A fitted model's guesses for known or invented materials (not first-principles results):

a-Si0.7Hf0.3O2/Ga2AsP
functional: ML-r2SCAN with hybrid band edges
remark: a learned potential made the glass; this method failed a lab check
conduction-edge offset (Si0.7Hf0.3O2 relative to Ga2AsP): 3.0 eV

amorphous Sr0.5Ti0.5O0.91N0.39 on Si
functional: ML-r2SCAN with hybrid band edges
remark: a learned potential made the glass; this method failed a lab check
conduction-edge offset (Sr0.5Ti0.5O0.91N0.39 relative to Si): 1.0 eV

a-SrZrO3/4H-SiC
functional: ML-r2SCAN with hybrid band edges
remark: a learned potential made the glass; this method failed a lab check
conduction-edge offset (SrZrO3 relative to 4H-SiC): 0.1 eV

amorphous In0.8Ta0.2O1.7 on 4H-SiC
functional: ML-r2SCAN with hybrid band edges
remark: a learned potential made the glass; this method failed a lab check
conduction-edge offset (In0.8Ta0.2O1.7 relative to 4H-SiC): -1.7 eV

a-B0.9Si0.1O1.13N0.28/GaN
functional: ML-r2SCAN with hybrid band edges
remark: a learned potential made the glass; this method failed a lab check
conduction-edge offset (B0.9Si0.1O1.13N0.28 relative to GaN): 4.4 eV

a-Hf0.6Ga0.4O1.8/InGaAs2
functional: ML-r2SCAN with hybrid band edges
remark: a learned potential made the glass; this method failed a lab check
conduction-edge offset (Hf0.6Ga0.4O1.8 relative to InGaAs2): 2.3 eV

a-Ti0.8Si0.2O2/Si
functional: ML-r2SCAN with hybrid band edges
remark: a learned potential made the glass; this method failed a lab check
conduction-edge offset (Ti0.8Si0.2O2 relative to Si): 0.4 eV

a-B0.8Ti0.2O1.6/MoS2 monolayer
functional: ML-r2SCAN with hybrid band edges
remark: a learned potential made the glass; this method failed a lab check
conduction-edge offset (B0.8Ti0.2O1.6 relative to MoS2): 1.8 eV

a-Ga0.8Ta0.2O1.03N0.44/4H-SiC
functional: ML-r2SCAN with hybrid band edges
remark: a learned potential made the glass; this method failed a lab check
conduction-edge offset (Ga0.8Ta0.2O1.03N0.44 relative to 4H-SiC): -0.6 eV

a-Al0.9Mg0.1O1.45/4H-SiC
functional: ML-r2SCAN with hybrid band edges
remark: a learned potential made the glass; this method failed a lab check
conduction-edge offset (Al0.9Mg0.1O1.45 relative to 4H-SiC): 0.9 eV

a-Y0.8Sm0.2O1.5/4H-SiC
functional: ML-r2SCAN with hybrid band edges
remark: a learned potential made the glass; this method failed a lab check; 4f levels left out
conduction-edge offset (Y0.8Sm0.2O1.5 relative to 4H-SiC): -0.2 eV

a-Ta0.8Si0.2O1.16N0.29/GaN
functional: ML-r2SCAN with hybrid band edges
remark: a learned potential made the glass; this method failed a lab check
conduction-edge offset (Ta0.8Si0.2O1.16N0.29 relative to GaN): 0.9 eV